In place of calculations or measurements, all entries below give a machine-learned model's estimate of what the named method would yield. Some random noise has been added.

For a pair of adjacent defects in HfZrO4 (Pc) comprising the Si-on-Hf substitution and the Sr_Hf substitutional defect (remark: all defects neutral), the defect-defect binding energy expected from ML-estimated HSE06 is about 1.21 eV.
[ML-estimated r2SCAN+rVV10] The relaxed adhesion energy (work per area to split the interface, minimized over which surface keeps the impurity) for an interface holding Mg at 10.7 atoms per nm² between Ru(0001) and Ti-ended PbTiO3(100) (tetragonal perovskite structure) (remark: this method failed a lab check: a work of adhesion's change between two substrates) is 2.09 J/m2.
Estimated pairing energy (isolated neutral defects minus neutral pair, positive if bound) for a substitutional Ag atom immediately neighbouring the Zr_Ge substitutional defect in Ge (Fd-3m) (ML-estimated HSE06): 1.4 eV.
For a system consisting of Fe at an interstitial site at the junction of NbGe2 (CrSi2 type) and SiGe(110) (remark: an idealized interface), the ML-estimated r2SCAN interfacial dopant segregation energy is -2.6 eV.
Method: ML-estimated HSE06; property: pair binding energy (neutral charge states, negative if unbound); structure: the S interstitial and Se occupying one O site in adjacent positions in the rutile GeO2 lattice; value: 0.4 eV.
In ML-estimated r2SCAN, the interface segregation energy (referenced to the dopant inside the semiconductor, negative if the best interface site attracts it) associated with the N-on-Si substitution at the Si(110) face beneath a layer of Cu (remark: an idealized interface) is -1.9 eV.
The ML-estimated r2SCAN+rVV10 relaxed interfacial work of separation for the W(110)/molybdenum disilicide-type MoSi2(101) stack with Cr at a coverage of 0.95 ML between the layers (remark: this method has passed no lab check, and failed one on pairs that react) is 5.1 J/m2.
According to ML-estimated r2SCAN, the dopant segregation energy (positive if the dopant prefers the semiconductor interior to every interface site) for interstitial vanadium at the alpha-FeSi2 (tetragonal)/Si(001) interface (remark: an idealized interface) equals -1.96 eV.
Note on a defect pair in germanium with the Mo-on-Ge substitution next to substitutional vanadium on the Ge site (remark: all defects neutral): pairwise binding energy with ML-estimated HSE06 is 2.2 eV.
The predicted trap binding energy (last interstitial only, all species neutral, positive if trapped) for a dopant-vacancy complex of composition P2V in Ge after capturing a single Al interstitial, using ML-estimated HSE06, is 5.04 eV.
Within the ML-estimated HSE06 approximation, the pair binding energy (neutral charge states, negative if unbound) for the Mn_W substitutional defect paired with interstitial Cu at nearest-neighbour distance in WSe2 (P63/mmc) takes the value 1.24 eV.
For the relaxed film-substrate work of separation for Sn(100)/tungsten carbide-type TaN(10-10) with Cr at 4.0 atoms per nm² between film and substrate (remark: not checked against measurements), the ML-estimated r2SCAN value is 1.1 J/m2.
This section concerns a defect pair in θ-Al2O3 with one Ga atom in place of a host Al atom next to an extra O atom between lattice sites, whose neutral complex binding energy in ML-estimated HSE06 is 0.3 eV.
